README: all listed values are machine-learned estimates of what the stated method would give and should not be cited as calculations or measurements. Some random noise has been added.

We consider substitutional boron at the interface of Si (110) with an overlayer of Lu (hcp) (remark: an idealized interface), for which the ML-predicted r2SCAN interfacial segregation energy (energy at the preferred interface site, taking the semiconductor interior as zero) is about -0.9 eV.
Modelling the P_Si substitutional defect at the plane of contact between BaSi6 and Si (100) (remark: an idealized interface) with ML-predicted r2SCAN, one finds that the segregation energy (final minus initial energy as the dopant leaves the semiconductor interior for the best interface site) is -1.2 eV.
Note that the ML-predicted r2SCAN+rVV10 work of separation for RuAl (110) bonded to YF3 (001) with 6.9e14 phosphorus atoms per square centimetre in between (remark: this method failed a lab check: a work of adhesion's change between two substrates) is 0.5 J m-2.
For an interstitial platinum atom placed at the Ti2In5-on-Si (111) interface (remark: an idealized interface), we find the ML-predicted r2SCAN segregation energy (negative when the best interface site is more stable than a site inside the semiconductor) to be about -2.3 eV.
Turning to Ru (0001) in contact with baddeleyite-type HfO2 (001) across an interface containing 0.15 ML of nitrogen (remark: this method failed a lab check: a work of adhesion's change between two substrates), the ML-predicted r2SCAN+rVV10 work of separation (relaxed separated slabs minus the joined interface, per unit area, with the impurity on its preferred side) amounts to 1.74 J m-2.
Density functional theory with ML-predicted r2SCAN puts the segregation energy (negative when the best interface site is more stable than a site inside the semiconductor) for the W_i defect at the interface that Si (100) forms with amorphous Hf0.5Zr0.5O1.45N0.36 (remark: an idealized interface; a learned potential made the glass) at about -0.56 eV.
[ML-predicted r2SCAN+rVV10] The work of adhesion (energy per area to part the interface into relaxed surfaces, leaving the impurity where the energy is lower) for the Cr (110)/baddeleyite-type ZrO2 (111) junction incorporating 6.1e14 atoms/cm² of chlorine (remark: this method failed a lab check: a work of adhesion's change between two substrates) is about 0.52 J m-2.
ML-predicted HSE06 puts the interstitial-to-cluster binding energy for the complex formed when titanium at an interstitial site joins a monovacancy with one Be substituted in its first shell in Si-I (remark: all defects neutral) at 2.93 eV.
The value we adopt for the ML-predicted HSE06 interstitial trapping energy of an interstitial iron atom added to a vacant site bordered by two Al in substitutional positions in diamond-cubic Ge (Fd-3m) (remark: all defects neutral) is 2.6 eV.
Property: separation energy per unit area (after relaxation, impurity kept on the side that minimizes the energy); system: Ir (001) on LiYF4 (112) with sulfur at 10.7 atoms per nm² between them (remark: not checked against measurements); ML-predicted r2SCAN value: 0.0 J m-2.
For the Co (0001)/Sr-ended SrHfO3 (101) junction incorporating 5.3 nitrogen atoms per square nanometre (remark: this method failed a lab check: a work of adhesion's change between two substrates), ML-predicted r2SCAN+rVV10 gives the impurity-modified work of separation as about 1.2 J m-2.
